A fitted model's guesses for materials that may not exist

According to ML-r2SCAN+rVV10, AsTeO4Br [Pmn21] has a predicted energy band gap of 3.11 eV. At the ML-r2SCAN+rVV10 level, the (120) facet of SiSe2 [Pbam] shows a surface formation energy of 0.15 J/m2. At the ML-DFT-r2SCAN level, the interface between crystalline Zr3Sc and a-ZrO2, interfacial oxygen 4.5 nm⁻² (remark: a learned potential made the glass; this method failed a lab check) shows an effective work function of 3.47 eV. According to ML-r2SCAN with HSE06 band edges, a Ta2Ni/Si(001) Schottky junction (remark: this method failed a lab check) has a Schottky barrier Φ_n of 0.47 eV. At the ML-DFT-r2SCAN level, Y4P2S3 [Pnnm] (temperature: 300) shows an isotope-pure κ_ph at T = 300 K, averaged over directions (BTE, r2SCAN) of 6.6 W/(m·K). According to ML-DFT-r2SCAN, Ba4PdRu2PtO12 [I4/m] has a predicted energy band gap of 0.06 eV. According to ML-DFT-r2SCAN, Mg6MoRh [Cmmm] has a free-carrier plasma frequency of 3.68 eV. According to ML-r2SCAN+rVV10, C11H14BrKN4O2Pt [C2/m] has a heat of formation of -0.25 eV atom⁻¹. According to ML-r2SCAN+rVV10 with HSE06 band edges, TiN(100)/1L GaSe (remark: this method failed a lab check) has a Schottky barrier Φ_n of 0.26 eV. According to ML-r2SCAN+rVV10 with HSE06 band edges, the BeTe(110)/Ge(100) interface has a ΔE_v (BeTe relative to Ge) of -1.01 eV. According to ML-DFT-HSE06, InTaS4 [P4/mbm] has a predicted energy band gap of 0.23 eV. According to ML-r2SCAN+rVV10, Ibam V6Si5(010) on Fm-3m Cu(111) (remark: this method failed a lab check) has an interfacial work of separation of 3.39 J/m2. At the ML-DFT-r2SCAN level, the (010) facet of TaNiB [Immm] shows an electron work function of 4.97 eV. At the ML-DFT-r2SCAN level, Y2Mg4Ga2Sn3 [C2/m] shows a predicted energy band gap of 0.00 eV. At the ML model of the study of adsorption in HSE06+D4 (starting from r2SCAN+rVV10's structures) level, the (001) surface of Ni6SnC [Pmm2] shows a HSE06+D4 adsorption energy of hydrogen of -0.82 eV. According to ML-DFT-HSE06, Nb(S2)(Se2S6) [Cmce] has an electronic dielectric constant of 5.11. According to ML-r2SCAN+rVV10, SrSb2S4 [P21/c] (remark: without LO-TO splitting) has an ω_max(Γ) of 350 cm^-1. According to ML-DFT-r2SCAN, Mg4Rh2In5 [P2/m] has a modulus of rigidity of 26.0 GPa. At the ML-r2SCAN+rVV10 level, amorphous hafnium zirconium oxynitride (Zr/(Hf+Zr) = 0.1, N/(N+O) = 0.06) (remark: a learned potential made the glass) shows a ΔE_form of -3.60 eV atom⁻¹. At the ML-HSE06 + SOC level, InAlAs (In content 50%)/AlAsSb (Sb content 87.5%) on a (001) GaSb substrate (remark: this method failed a lab check) shows a ΔE_v (In0.5Al0.5As relative to AlAs0.125Sb0.875) of -0.25 eV. At the ML-DD-RSH-CAM level, interstitial H in ZnSnO3 [R-3] (remark: further charges may be stable) shows a transition level ε(+/0) measured from the VBM of 4.66 eV. According to ML-r2SCAN+U, SbO2 [P21/c] (at 300 K) has a κ_L (isotopically pure) of 7.1 W/(m·K). According to ML-DFT-PBEsol, EuErTe2 [R-3m] has an electrical resistivity at 300 K of 33.7 uOhm cm. According to ML-DFT-r2SCAN, platinum in titanium at 900 K has a ΔG_seg (bulk → GB) of -0.42 eV. At the ML-r2SCAN+rVV10 level, a-Zn0.65W0.14Ge0.11In0.1O1.44 (remark: a learned potential made the glass) shows a ΔE_form of -1.78 eV atom⁻¹. At the ML-DFT-r2SCAN level, the (11-20) surface of Mg2GeO4 [R-3] shows a surface formation energy of 1.25 J/m2. At the ML-r2SCAN+rVV10 level, Hf(10-10)/1L MoS2 shows an unrelaxed work of separation W_sep of 3.59 J/m2. At the ML-r2SCAN+rVV10 level, a-Si0.61Ge0.2Na0.13Mg0.06O1.745 (remark: a learned potential made the glass) shows a mass density of 2.69 g/cm³. At the ML-DFT-r2SCAN level, MnFe2Pd [Pmma] shows a free-carrier plasma frequency of 4.26 eV. According to ML-DFT-r2SCAN, Ti15VIr3Rh13 [P4/mmm] has a heat of formation of -0.81 eV atom⁻¹. According to ML-DFT-r2SCAN, HfSc5Ti2Al3Pt6 [Fmm2] has a modulus of rigidity of 55 GPa. According to ML-r2SCAN with HSE06 band edges, a ZrGa/ZnTe(001) Schottky junction (remark: this method failed a lab check) has a Schottky barrier Φ_n of 1.28 eV.